Estimates from a network trained on simulations for known or invented materials (not simulated directly).

Within ML-r2SCAN+rVV10, C15 ScNi2(100)/trigonal Mg3Nb6O11(11-20) is found to have a shortest interatomic distance across the interface of 1.9 Å.

Within ML-r2SCAN+rVV10, trigonal TiSe2(0001)/rhombohedral Al6Ge5(10-11) is found to have a shortest interatomic distance across the interface of 2.4 Å.

Within ML-r2SCAN+rVV10, hexagonal Ta2AlC(0001)/cubic AlAs(100) is found to have a shortest interatomic distance across the interface of 2.6 Å.

L12 HfIr3(100)/tetragonal Ba3SiO5(001), coincidence cell 2 was studied in ML-r2SCAN+rVV10, where its shortest interatomic distance across the interface equals 2.0 Å.

cubic RbH(100)/cubic MnSe(100) was studied in ML-r2SCAN+rVV10, where its shortest interatomic distance across the interface equals 2.0 Å.

Pm-3m TiRu(110) on Fm-3m Cu(110), fit 4 was studied in ML-r2SCAN+rVV10, where its shortest interatomic distance across the interface equals 2.4 Å.

rhombohedral SbI3(0001)/tetragonal ZrO2(101) was studied in ML-r2SCAN+rVV10, where its shortest interatomic distance across the interface equals 3.3 Å.

Within ML-r2SCAN+rVV10, body-centered tetragonal In(101)/orthorhombic ScAlN2(100) [wurtzite (11-20)] is found to have a shortest interatomic distance across the interface of 2.2 Å.